Machine-learning estimates, not calculations

With estimated HSE06, we obtain for a complex of a C monovacancy and a Sb substitutional on Si in 4H-silicon carbide (remark: shallow levels aren't counted) a (+3/+2) CTL above the VBM of 0.75 eV.
With ML-predicted HSE06, we obtain for a complex of a Zr substitutional on Hf and a Br substitutional on O in ferroelectric orthorhombic hafnium oxide (remark: shallow levels aren't counted) a (+1/-1) CTL above the VBM of 5.14 eV.
With ML-estimated HSE06, we obtain for a complex of a H interstitial and a Cr interstitial in monoclinic zirconia (#14) (remark: shallow levels aren't counted) a (0/-1) CTL above the VBM of 4.35 eV.
Calculations on a complex of a Zn substitutional on Al and an As substitutional on N in w-aluminum nitride with estimated HSE06 yield a binding energy Eb (isolated defects minus complex) for As_N^{•} + Zn_Al^{×} -> (As_N-Zn_Al)^{•} of 1.8 eV.
With ML-predicted HSE06, we obtain for a complex of a Li interstitial and a C substitutional on O in alpha-alumina (#167) a binding energy Eb (isolated defects minus complex) for C_O^{••} + Li_i^{•} -> (C_O-Li_i)^{•••} of -0.3 eV.
With ML-HSE06, we obtain for a complex of a N monovacancy and a Sn substitutional on Si in β-silicon nitride a binding energy Eb (isolated defects minus complex) for Sn_Si′′ + V_N′ -> (Sn_Si-V_N)′′′ of 1.64 eV.
With ML-predicted HSE06, we obtain for Ga on Hf's site next to Lu on Hf's site in HfZrO4 (Pc) (an ordered alloy) a binding energy Eb (isolated defects minus complex) for Ga_Hf′′′ + Lu_Hf′ -> (Ga_Hf-Lu_Hf)′′′′ of -0.33 eV.
With surrogate HSE06, we obtain for a complex of a vanadium interstitial and interstitial Ga in β-gallium oxide (#12) (remark: shallow levels aren't counted) a (+5/+4) CTL below the CBM of 1.73 eV.
With ML-HSE06, we obtain for a complex of a F interstitial and a Ca substitutional on Si in low quartz (silica) (remark: shallow levels aren't counted) a (0/-1) CTL above the VBM of 2.22 eV.
With estimated HSE06, we obtain for a complex of a Ba substitutional on Ga and an Al substitutional on Ga in CuAu-I ordered In0.5Ga0.5As (alloy with ordered site occupancy) a binding energy Eb (isolated defects minus complex) for Fermi energy at the valence band edge of 0.14 eV.
With estimated HSE06, we obtain for a vacancy of O next to interstitial C in tetragonal SrTiO3 (I4/mcm) (remark: shallow levels aren't counted) a (+3/+2) CTL above the VBM of 2.53 eV.
With ML-estimated HSE06, we obtain for a complex of a Cr interstitial and a La substitutional on Ga in wurtzite gallium nitride (#186) a binding energy Eb (isolated defects minus complex) for neutral defects of 0.35 eV.
With ML-estimated HSE06, we obtain for a complex of a Si substitutional on B and a Lu substitutional on B in zincblende boron nitride (remark: shallow levels aren't counted) a (+2/+1) CTL above the VBM of 0.01 eV.
With surrogate HSE06, we obtain for a complex of a Co interstitial and an O monovacancy in InGaZnO4 (IGZO) (#10) (alloy with ordered site occupancy) (remark: shallow levels aren't counted) a (+2/+1) CTL above the VBM of 2.18 eV.
With ML-estimated HSE06, we obtain for a complex of substitutional Zn and substitutional B in diamond-cubic germanium a binding energy Eb (isolated defects minus complex) for B_Ge′ + Zn_Ge′′ -> (B_Ge-Zn_Ge)′′′ of -0.6 eV.
Calculations on a complex of a N substitutional on O and a B substitutional on In in bixbyite indium oxide (#206) with estimated HSE06 yield a binding energy Eb (isolated defects minus complex) for B_In^{•} + N_O^{••••} -> (B_In-N_O)^{•••••} of 1.86 eV.